# Output of a DFT surrogate for materials that may not exist (not simulated directly)

At the ML-DFT (r2SCAN) level, Ge2 Hf1 Pt5 (space group #139) shows an elastic modulus c44 of 57.7 GPa.

At the ML-r2SCAN+rVV10 level, Ga1 La6 Sb2 (space group #189) shows an elastic modulus c44 of 28.9 GPa.